Values estimated by a neural network for real and hypothetical materials (not calculations):

When Ta8Zn6GaFe (space group Pm-3n, #223) is calculated with ML-r²SCAN, the E_coh per atom is 5.05 eV/atom.
When CaSnO2F2 (space group Pmmm, #47) is calculated with ML-r²SCAN, the net magnetization is 0.000 Bohr magnetons per atom.
When Pd4Cu3Ge (space group P21) is calculated with ML-r²SCAN, the R(550 nm) is 59.5 %.
We ran ML-r2SCAN+U on CrGa2FeSi2O2 (space group P-1, #2) and found that its log-log slope of magnetic moment versus volume is 1.24.
When Hg0.5Mg0.5S/GaAs0.75Sb0.25, strained to GaP0.6875Sb0.3125 (001) is calculated with ML-HSE06 + SOC, the estimated E_g(Hg0.5Mg0.5S) is 2.00 eV.
When Sn14H6Fe4O7 (space group P2_1, #4) is calculated with ML-r2SCAN+rVV10 shifted to the HSE06 gap, the real refractive index (589 nm) is 3.81.
We ran ML-r²SCAN on K2Y2TmInCu4S9 (space group R3, #146) and found that its hole DOS mass m_dh is 3.10 m₀.
When BaSbTaO6 (space group P-31c, #163) is calculated with ML-r2SCAN + SOC, the hole-band spin splitting is 0.00 meV.
We ran ML-DD-RSH-CAM on Cd on Te's site in MgCdTe2 (space group I-42d) (remark: further charges may be stable) and found that its (+/0) defect level below the bottom of the conduction band is 1.29 eV.
When the Hf2N2S (0001) (P-3m1)/La2O2S (0001) (P-3m1) interface is calculated with ML-r2SCAN+rVV10, the interface dipole potential step ΔV is 1.59 eV.
When Co3ZrO5 (space group P2_1/m, #11) is calculated with ML-r2SCAN+U, the transverse acoustic velocity is 3.21 km s⁻¹.
We ran ML-r²SCAN on La2InSbO7 (space group Imma) and found that its centroid of the phonon DOS is 322 cm⁻¹.
We ran ML-r²SCAN on W3Ru4Ga (space group R-3m, #166) and found that its spin polarization at the Fermi level is 29 %.
When C8H10FeS4 (space group P-1, #2) is calculated with ML-r2SCAN+rVV10, the transverse acoustic velocity is 2.07 km s⁻¹.
We ran ML-r2SCAN+rVV10 on Cu2MgSiTe4 (space group I-42m, #121) and found that its m_e* (∥ ab) is 0.42 m₀.
We ran ML-r²SCAN on BaY2CoS5 (space group P-1, #2) and found that its net magnetization is 0.000 Bohr magnetons per atom.
We ran ML-r2SCAN+U on Sr15Cu8Te8SbO48 (space group P1) and found that its ferromagnetic stabilization energy relative to the lowest competing magnetic order is -8 meV per magnetic atom.
When BaPoO3 (space group Pnma, #62) (T = 300 K) is calculated with ML-r²SCAN, the four-phonon share of heat-carrying phonon scattering in per cent is 16.9.
When Al2BiSb (space group P-4m2) is calculated with ML-r²SCAN, the elastic stiffness C11 is 94 GPa.
When Ag2HgSiTe2S2 (space group C2) is calculated with ML-r2SCAN+rVV10 shifted to the HSE06 gap, the estimated excess of the optical onset over the energy gap is 0.179 eV.
We ran ML-r²SCAN on PaCuO3 (space group P21/c) (at 300 K) and found that its phonon thermal conductivity κ_ph in grains of size 100 nm is 2.38 W/(m K).
We ran ML-r2SCAN+rVV10 on Rb2Cd2Si2O7 (space group C2/c, #15) and found that its estimated direct gap E_g^dir is 3.19 eV.
When Zr8Sc2Mn2Ga7Pt5 (space group P3m1, #156) is calculated with ML-r²SCAN, the imaginary part of the interband dielectric function at 1.25 eV is 29.5.
When YAlSiTe (space group P-3m1, #164) is calculated with ML-r2SCAN+rVV10, the N(E_F) is 0.175 per eV per atom.